{"formula": "(11-21) trigonal V2Sr surface", "sg": "P-31m", "xc": "ML-RPBE", "E_ad of C using RPBE [eV]": 1.60}
{"formula": "tetragonal YRh2P2", "sg": "I4/mmm", "xc": "ML-r²SCAN", "electron-phonon resistivity at 300 K [micro-ohm cm]": 37.6}